Machine-learning estimates, not calculations

crystal  method  remark  result
orthorhombic Rb2S5(001) covered by orthorhombic IrGe(001)  ML-estimated r2SCAN+rVV10  this method failed a lab check: work of separation  work of interfacial separation 0.93 J/m^2
N-ended antiperovskite-type Ti3AlN(111)–RuAl(110) interface  ML-estimated r2SCAN+rVV10  this method has passed no lab check, and failed one on pairs that react  work of separation (WoS) 3.77 J/m^2
trigonal SrMg2N2(0001) covered by orthorhombic RuAs2(010)  ML-estimated r2SCAN+rVV10  -  work of interfacial separation 1.11 J/m^2
α-V2C(110) covered by CsCl-type HoHg(100)  ML-estimated r2SCAN+rVV10  -  work of interfacial separation 3.59 J/m^2
cubic YSe(100) covered by tetragonal MoSi2(101)  ML-estimated r2SCAN+rVV10  -  work of interfacial separation 2.16 J/m^2
cubic V3Sb(100) covered by tetragonal Ni2B(110)  ML-estimated r2SCAN+rVV10  -  work of interfacial separation 4.36 J/m^2
P6/mmm LaZn5(0001) on Fm-3m LiBr(100)  ML-estimated r2SCAN+rVV10  this method failed a lab check: work of separation  work of interfacial separation 0.43 J/m^2
P63/mmc Be(0001) on Fm-3m Ir(110)  ML-estimated r2SCAN+rVV10  -  work of interfacial separation 5.24 J/m^2